Estimates for ideal, clean interfaces

ML-predicted r2SCAN+rVV10 predicts that a Nb₃Si₂(110)/ScGe(010) junction has a work of separation per unit area of 2.74 J/m². ML-predicted r2SCAN+rVV10 gives an IrGe₄(10-10)/Sc₅Ge₃(10-11) junction a work of separation per unit area of 2.37 J/m². ML-predicted r2SCAN+rVV10 gives a monoclinic MoO₂(100)/Hf₃Al₃C₅(0001) junction a work of separation per unit area of 2.93 J/m². ML-predicted r2SCAN+rVV10 gives P63/mmc Ru(10-10) on R-3m RbErS2(0001) (remark: this method failed a lab check: work of separation) a work of separation per unit area of 0.49 J/m². ML-predicted r2SCAN+rVV10 gives a Ba₂Nb₅O₉(001)/WC(11-20) junction a work of separation per unit area of 2.01 J/m². ML-predicted r2SCAN+rVV10 gives a monoclinic Al₂O₃(100)/TlF(001) junction a work of separation per unit area of 0.77 J/m². ML-predicted r2SCAN+rVV10 predicts that a CoSi(110)/Sb₂Te(0001) junction has a work of separation per unit area of 0.84 J/m². ML-predicted r2SCAN+rVV10 predicts that a MnAs(10-10)/Ni₃N(11-21) junction has a work of separation per unit area of 2.27 J/m². ML-predicted r2SCAN+rVV10 predicts that a Bi(0001)/Rb₂PtCl₆(111) junction (remark: this method failed a lab check: work of separation) has a work of separation per unit area of 0.3 J/m². ML-predicted r2SCAN+rVV10 predicts that a BaMoO₃(100)/Sc₂C(0001) junction has a work of separation per unit area of 3.02 J/m². ML-predicted r2SCAN+rVV10 predicts that an YB₂(10-11)/bcc W(110) junction has a work of separation per unit area of 3.88 J/m². ML-predicted r2SCAN+rVV10 predicts that a TiO(201)/cubic GeTe(100) junction (remark: this method failed a lab check: work of separation) has a work of separation per unit area of 1.93 J/m². ML-predicted r2SCAN+rVV10 gives a Zr₂Si(101)/BaAg₂(112) junction a work of separation per unit area of 1.82 J/m². ML-predicted r2SCAN+rVV10 predicts that an YP(100)/Be(0001) junction has a work of separation per unit area of 1.28 J/m². ML-predicted r2SCAN+rVV10 predicts that a Hf₃AlN(001)/Nb(110) junction has a work of separation per unit area of 3.64 J/m². ML-predicted r2SCAN+rVV10 gives a K₃Sb(0001)/YVO₄(110) junction a work of separation per unit area of 0.62 J/m². ML-predicted r2SCAN+rVV10 predicts that an AlP(100)/BaSe(100) junction has a work of separation per unit area of 0.93 J/m². ML-predicted r2SCAN+rVV10 gives a rhombohedral InSe(0001)/CaMg₂Bi₂(0001) junction a work of separation per unit area of 0.32 J/m². ML-predicted r2SCAN+rVV10 predicts that a Nb(110)/bcc W(111) junction has a work of separation per unit area of 4.83 J/m². ML-predicted r2SCAN+rVV10 gives Ca(111) on TiSi2(111) (C54 structure) (remark: this method has passed no lab check, and failed one on pairs that react) an interface separation energy of 1.96 J/m². ML-predicted r2SCAN+rVV10 predicts that a NbAs(001)/InN(10-10) junction (remark: this method failed a lab check: work of separation) has a work of separation per unit area of 3.4 J/m². ML-predicted r2SCAN+rVV10 predicts that a NaRhO₂(10-14)/K₂HgO₂(001) junction has a work of separation per unit area of 0.35 J/m². ML-predicted r2SCAN+rVV10 predicts that an AgGaS₂(110)/InOF(100) junction has a work of separation per unit area of 1.55 J/m². ML-predicted r2SCAN+rVV10 predicts that P63/mmc Nb4AlC3(0001) on Pm-3m FeNi3(111) has a work of separation per unit area of 4.87 J/m².